Q: What does ML-r2SCAN meta-GGA give for a neutral O monovacancy in orthorhombic Sr<sub>8</sub>V<sub>6</sub>O<sub>19</sub> in Pmmm (O-rich conditions)?
A: The defect formation energy (no ionic relaxation) is 5.4 eV.

Task: estimate the ML-r2SCAN meta-GGA result for a neutral Y monovacancy in hexagonal Yb<sub>3</sub>YMgIr<sub>6</sub>Pt in P-62m (Y-rich conditions).
Answer: defect formation energy (no ionic relaxation) 5.11 eV

Q: What does ML-r2SCAN meta-GGA give for a neutral Al vacancy in LaAlO3 in R-3c (Al-rich)?
A: The defect formation energy (no ionic relaxation) is 14.8 eV.

Q: What does ML-r²SCAN+U give for a neutral Li monovacancy in orthorhombic Ca<sub>3</sub>Li<sub>2</sub>O<sub>7</sub> in Cmc2<sub>1</sub> (Li-rich conditions)?
A: The defect formation energy (no ionic relaxation) is 4.70 eV.

Q: What does ML-r2SCAN meta-GGA give for a neutral Ag monovacancy in hexagonal PrAgSn in P6<sub>3</sub>mc (Ag-rich conditions)?
A: The defect formation energy (no ionic relaxation) is 0.98 eV.

Task: estimate the ML-r²SCAN+rVV10 result for a neutral S monovacancy in monoclinic Ge<sub>2</sub>CS<sub>4</sub> in P2<sub>1</sub>/c (S-rich conditions).
Answer: defect formation energy (no ionic relaxation) 2.14 eV

Task: estimate the ML-r2SCAN meta-GGA result for a neutral Sn vacancy in TiRhSn in F-43m (Sn-rich).
Answer: defect formation energy (no ionic relaxation) 3.69 eV

Q: What does ML-r2SCAN meta-GGA give for a neutral O monovacancy in rhombohedral Sc<sub>6</sub>WO<sub>12</sub> in R-3 (O-rich conditions)?
A: The defect formation energy (no ionic relaxation) is 6.6 eV.

Task: estimate the ML-r2SCAN meta-GGA result for a neutral Ru monovacancy in hexagonal SRO (SrRuO<sub>3</sub>) in P6<sub>3</sub>/mmc (Ru-rich conditions).
Answer: defect formation energy (no ionic relaxation) 4.55 eV

Task: estimate the ML-r2SCAN meta-GGA result for a neutral Zn vacancy in Ni2Zn in Pnma (Zn-rich).
Answer: defect formation energy (no ionic relaxation) 2.21 eV

Task: estimate the ML-r2SCAN meta-GGA result for a neutral Ga monovacancy in cubic GaCu<sub>3</sub> in Pm-3m (Ga-rich conditions).
Answer: defect formation energy (no ionic relaxation) 1.09 eV

Task: estimate the ML-r2SCAN meta-GGA result for a neutral Pd monovacancy in orthorhombic palladium metaarsenate (PdAs<sub>2</sub>O<sub>6</sub>) in Pmna (Pd-rich conditions).
Answer: defect formation energy (no ionic relaxation) 4.77 eV